Inset: Sm₂(WO₄)₃; ML-estimated thermal conductivity = 2.55 W/(m K).

In Eu₃Re₇ the ML-estimated volume per atom is 19.41 Å³ per atom at room temperature.

So the ML-estimated formation enthalpy of BaBeI2Br2 is -1.70 eV/atom.

The reference value for the ML-estimated bulk modulus of CrSi₀.₉₅Fe₀.₀₅ is 191 GPa.